Estimates, from a fitted model

For each compound: ML-estimated Vickers hardness H_V [HV]; ML-estimated average volume per atom [Å^3]
Ni4Pt3Ge20 (nickel platinum germanide) is 523, 16.85
LiBeBiS3 (lithium beryllium bismuth sulfide) is 200, 19.71
Sc7Ni10 intermetallic is 670, 14.84
Nb0.34Co2.66 intermetallic is 542, 11.78
Au3 S2 Tl1 is 73, 23.8
HfH12 (hafnium hydride) is 160, 9.08
NiSmRbO3 (nickel samarium rubidium oxide) is 532, 15.94
Al2Sb is 230, 22.3
Mn2.95Tl0.6P0.4 (manganese thallium phosphide) (P6_3/mmc, No. 194) is 480, 14.57
Lu3Ga5O12 (lutetium gallium oxide) is 1500, 11.35
Tm2Cr2C3 is 1100, 12.92
Y2Ir6Si (yttrium iridium silicide) is 900, 16.31
SiSbSe is 210, 27.2
CdLuCuS3 (cadmium lutetium copper sulfide) is 250, 20.8
B1 Ce1 Yb3 is 120, 29.6
HfNb2 intermetallic is 300, 19.53
F1 Hf1 N5 P1 Sn1 Ta1 is 900, 13.60
H24 Nb2 O18 Sr1 is 120, 8.86
HfB3 is 2400, 9.38
Nb2ZrTe7 (niobium zirconium telluride) is 200, 27.7
CaDyCuSe3 (calcium dysprosium copper selenide) is 230, 23.2
EuTbAgSe3 (europium terbium silver selenide) is 170, 25.4
LaIr3P is 777, 17.04
Rh0.978Ru0.026Pt0.006Ni0.006Si0.03As0.97 is 784, 15.28